Approximate values: calculated results with some random noise added.

Note that the approximate PBE0 transition level ε(0/−) measured from the VBM for Al on Hf's site next to Si on Hf's site in HfZrO4 (Pc, an ordered alloy) is about 1.8 eV.
[approximate PBE0] The transition level ε(0/−) measured from the VBM for the F_O–V_N complex in sinoite (disilicon dinitride oxide) (remark: F_O–v_N(0) can rearrange into a lower defect; F_O–v_N can rearrange into a lower defect) is about 5.04 eV.
For the transition level ε(0/2−) measured from the VBM for the Mg_Hf–Sr_Hf complex in m-hafnium dioxide (remark: the host may rearrange around Mg_Hf–Sr_Hf(0); the host may rearrange around Mg_Hf–Sr_Hf(-2)), the approximate r2SCAN value is 0.30 eV.
The value we adopt for the approximate HSE06 transition level ε(2+/+) measured from the VBM of Mg on Al's site in rhombohedral LaAlO3 (R-3c) is about 0.09 eV.
The approximate r2SCAN prediction for the transition level ε(+/0) measured from the VBM of Be on Si's site next to Ga on Si's site in 4H-SiC (P63mc) (remark: Be_Si–Ga_Si(+1) may not be converged; at or just beyond a band edge in HSE06) is -0.53 eV.
Here the transition level ε(4+/2+) measured from the VBM for Fe on Ga's site next to S on O's site in β-Ga2O3 (C2/m) (remark: Fe_Ga–S_O(+4) may not be converged) is given by approximate PBE0 as 1.48 eV.
System: the W_Hf–V_Hf complex in HfZrO4 (hafnium zirconate) (Pc, #7, ordered alloy structure) (remark: W_Hf–v_Hf(-5) may not be converged; some electrons of W_Hf–v_Hf(-7) may be the host's own; W_Hf–v_Hf(-7) may not be converged; W_Hf–v_Hf can rearrange into a lower defect; a level of W_Hf–v_Hf may be missing); functional: approximate PBE0; transition level ε(5−/7−) measured from the VBM: about 5.71 eV.
Our approximate HSE06 estimate of the transition level ε(+/0) measured from the VBM for the La_Hf–Si_Hf complex in HfZrO4 (hafnium zirconate) (Pc, #7, ordered alloy structure) (remark: the host may rearrange around La_Hf–Si_Hf(+1)) is about 0.32 eV.
Turning to the C_O–Y_Hf complex in HfZrO4 (hafnium zirconate) (Pc, #7, ordered alloy structure), the approximate r2SCAN transition level ε(−/2−) measured from the VBM amounts to 2.8 eV.
Question: For the Ti_Hf–H_i complex in HfSiO4 (hafnium(IV) silicate) (I4_1/amd, #141), what is the transition level ε(0/2−) measured from the VBM in approximate HSE06? Answer: about 4.54 eV.
Within approximate HSE06, the transition level ε(+/0) measured from the VBM for the N_O–V_Al complex in corundum (aluminium oxide) (remark: N_O–v_Al(+1) can rearrange into a lower defect; N_O–v_Al can rearrange into a lower defect) comes to about 1.8 eV.
What does approximate PBE0 give for the transition level ε(2+/+) measured from the VBM of the Al_Hf–V_O complex in monoclinic hafnium dioxide? about 0.9 eV.
